* 1L-WSi$_2$N$_4$ contacted by cobalt(10$\bar{1}$0): ML-r2SCAN+rVV10 with HSE06 band edges (remark: this method failed a lab check) electron barrier 0.54 eV
* Mg$_{28}$Si$_3$GeP$_{18}$N$_6$ (P1): ML-r²SCAN static permittivity 16.6
* amorphous Ge21Zr79: ML-r2SCAN+rVV10 (remark: a learned potential made the glass) formation energy -0.34 eV/atom
* Ca$_3$Co$_4$NiO$_{12}$ (P2$_1$2$_1$2): ML-r2SCAN+U mean electron mass 6.1 electron masses
* Zn4Co15Hg4 (I4/mmm): ML-r²SCAN resistivity at 300 K 15.1 μΩ cm
* dicalcium manganate(301) (I4/mmm), from the bulk band edges: ML-HSE06 ionization potential 6.84 eV
* Y$_2$CoAuAl (Imm2): ML-r²SCAN plasma frequency 3.18 eV
* AlMo$_3$VS$_8$ (R3m): ML-r²SCAN (remark: without LO-TO splitting) top optical phonon 472 cm⁻¹
* a-La$_{0.58}$Te$_{0.25}$Ga$_{0.13}$Ti$_{0.04}$O$_{1.64}$: ML-r2SCAN+rVV10 (remark: a learned potential made the glass) formation energy -2.84 eV/atom
* Sm3Fe2Co5Ni2B2N4 (Amm2): ML-r²SCAN resistivity at 300 K 82 μΩ cm
* a-S$_{0.67}$As$_{0.22}$Ga$_{0.11}$: ML-r²SCAN (remark: a learned potential made the glass) static dielectric constant 9.0
* NaSrSn$_3$AsPt$_3$S$_{16}$ (Ama2): ML-r2SCAN+rVV10 shear modulus 19.8 GPa
* KNa$_2$ScAl$_2$S$_6$ (P6$_3$/m): ML-HSE06 electronic permittivity 3.98
* LiTlZnSe$_2$ (P3m1): an ML model of an optimally tuned hybrid with spin-orbit coupling predicted band gap 1.81 eV
* Zr$_6$B$_2$CS$_3$ (C2/m): ML-r²SCAN bulk modulus 152 GPa
* iron(110) on top of lanthanum aluminate (11$\bar{2}$0): ML-r2SCAN+rVV10 with HSE06 band edges electron barrier 1.36 eV
* aluminum nitride (10$\bar{1}$0)/hexagonal molybdenum ditelluride (0001) stack: ML-r2SCAN+rVV10 with HSE06 band edges valence offset (film less substrate) -1.47 eV
* C$_3$H$_6$NO$_5$AsZn (I$\bar{4}$): ML-r2SCAN+rVV10 predicted band gap 5.15 eV
* HfSi$_2$Ge$_2$PbO$_{12}$ (P2$_1$2$_1$2): ML-r²SCAN predicted band gap 1.91 eV
* hafnium oxide(001) (I4$_1$/amd), from the bulk band edges: ML-HSE06 ionization potential 8.34 eV
* CsMo$_3$Br$_3$Cl$_4$ (P$\bar{3}$1c): ML-r2SCAN+U+rVV10 predicted band gap 3.37 eV
* a-Si$_{0.79}$Ti$_{0.15}$Mg$_{0.06}$O$_{1.94}$: an ML model of a learned potential density 2.32 g/cm³
* AcNi$_2$Ge$_2$ (C2/c): ML-r²SCAN mean linear thermal expansion at 300 K 11.4 ppm/K
* sodium hexachlorotitanate (R$\bar{3}$): ML-HSE06 predicted band gap 3.54 eV